Neural-network predictions for possibly hypothetical materials (not first-principles results)

Hg$_2$VO$_3$(PO$_4$) (Cm, monoclinic); ML-DFT (r2SCAN); CBM effective mass: 1.30 mₑ
Mo$_2$AuC (P2$_1$/m, monoclinic); ML-DFT (r2SCAN); E$_f$: -0.05 eV/atom
CuAlGeS$_4$ (I$\bar{4}$, tetragonal), neutral vacancy on the S sublattice (VS), S-rich limit; ML-r²SCAN+rVV10; formation enthalpy: 2.48 eV
CaBi$_6$V$_4$O$_{20}$ (P$\bar{1}$, triclinic), Mo substitutional on vanadium ($\mathrm{Mo_{V}}$), optimal growth conditions for forming the defect; ML-r²SCAN with HSE06 band edges (remark: further charges may be stable); defect formation energy at mid-gap: -0.53 eV
(1 0 3)-oriented CaGaSb$_2$Pt$_6$ surface (I4/mmm, tetragonal); ML-RPBE; DFT-RPBE HCOO adsorption energy: -1.65 eV
MnS(100) covered by SrAg$_5$(10$\bar{1}$0); ML-r²SCAN+rVV10 with HSE06 band edges (remark: this method failed a lab check); Φ$_{Bn}$: 1.22 eV
melt-quenched amorphous Sn$_{0.7}$Pb$_{0.3}$O$_{1.7}$; ML-DFT (r2SCAN) (remark: a learned potential made the glass); static relative permittivity ε$_r$: 16.5
melt-quenched amorphous N$_{29}$Ti$_{71}$; ML-DFT (r2SCAN) (remark: a learned potential made the glass); formation energy per atom (E$_{form}$): -0.96 eV/atom